Output of a DFT surrogate for materials that may not exist (not calculations)

[ML-r²SCAN] Pt2Ga3 on ZnO(000-1): interfacial energy = 1.03 J m-2